Surrogate-model predictions

Fm-3m InTe(111) on Fm-3m TaC(100)
functional: surrogate r2SCAN+rVV10
work of separation (WoS): 1 J/m^2

Zn(0001) on Y-ended YB2(0001) (aluminium diboride structure)
functional: surrogate r2SCAN+rVV10
remark: this method has passed no lab check, and failed one on pairs that react
interfacial cleavage energy: 2 J/m^2

orthorhombic LiC (101)/tetragonal HgCdTe2 (100) [zincblende (110)] interface
functional: surrogate r2SCAN+rVV10
work of separation (WoS): 0.3 J/m^2

tetragonal pentamolybdenum trisilicide (110)/hexagonal copper(II) sulfide (0001) interface
functional: surrogate r2SCAN+rVV10
work of separation (WoS): 3.1 J/m^2

cubic platinum (111)/rhombohedral barium hexafluoronickelate(IV) (11-20) interface
functional: surrogate r2SCAN+rVV10
remark: this method failed a lab check: work of separation
work of separation (WoS): 1 J/m^2

P63/mmc Lu(10-10) on I222 Ag2BaSnSe4(010)
functional: surrogate r2SCAN+rVV10
remark: this method failed a lab check: work of separation
work of separation (WoS): 2.3 J/m^2

I4/mcm Ta2Si(101) on Immm LiC(101)
functional: surrogate r2SCAN+rVV10
remark: this method failed a lab check: work of separation
work of separation (WoS): 1.8 J/m^2

Fm-3m Ca(100) on Fd-3m PrPt2(110)
functional: surrogate r2SCAN+rVV10
work of separation (WoS): 2.6 J/m^2

Pm-3m TmTl(111) on Fm-3m Co2FeAl(111)
functional: surrogate r2SCAN+rVV10
work of separation (WoS): 3.3 J/m^2

trigonal platinum diselenide (0001)/cubic nickel (110) interface
functional: surrogate r2SCAN+rVV10
work of separation (WoS): 2 J/m^2

Ibam V6Si5(011) on Fd-3m YRh2(110)
functional: surrogate r2SCAN+rVV10
work of separation (WoS): 4.2 J/m^2

Im-3m Na(111) on P4/nmm AcOCl(001)
functional: surrogate r2SCAN+rVV10
remark: this method failed a lab check: work of separation
work of separation (WoS): 0.1 J/m^2

Ir(001) on PtSi(210) (MnP structure)
functional: surrogate r2SCAN+rVV10
remark: this method has passed no lab check, and failed one on pairs that react
interfacial cleavage energy: 3.9 J/m^2

cubic thorium mononitride (100)/cubic tetrairon nitride (110) interface
functional: surrogate r2SCAN+rVV10
work of separation (WoS): 3.2 J/m^2

tetragonal Mo5Ge3 (110)/cubic YbPd (111) interface
functional: surrogate r2SCAN+rVV10
work of separation (WoS): 3.1 J/m^2

cubic scandium monosulfide (100)/tetragonal Na2HgO2 (001) interface
functional: surrogate r2SCAN+rVV10
remark: this method failed a lab check: work of separation
work of separation (WoS): 1.1 J/m^2

P212121 KAs(010) on Pna21 ZnCl2(010)
functional: surrogate r2SCAN+rVV10
work of separation (WoS): 0.8 J/m^2

Pmmn Cu3Al(100) on Pnnm Pd2B(010)
functional: surrogate r2SCAN+rVV10
work of separation (WoS): 2.7 J/m^2

I4/mcm Ta2B(101) on P41212 TeO2(101)
functional: surrogate r2SCAN+rVV10
remark: this method failed a lab check: work of separation
work of separation (WoS): 4.1 J/m^2

I4/mcm Ni2B(101) on Fm-3m Fe3Al(100)
functional: surrogate r2SCAN+rVV10
work of separation (WoS): 4.4 J/m^2

hexagonal Ti3Se4 (10-10)/tetragonal neodymium oxychloride (001) interface
functional: surrogate r2SCAN+rVV10
remark: this method failed a lab check: work of separation
work of separation (WoS): 0.5 J/m^2

hexagonal titanium silicon carbide (0001)/cubic NdZn (111) interface
functional: surrogate r2SCAN+rVV10
work of separation (WoS): 3.5 J/m^2

hexagonal Sc5Si3 (0001)/hexagonal beryllium (0001) interface
functional: surrogate r2SCAN+rVV10
work of separation (WoS): 2.4 J/m^2

Pm-3m ScAl3(110) on P4/mmm CuAu(110)
functional: surrogate r2SCAN+rVV10
work of separation (WoS): 2.9 J/m^2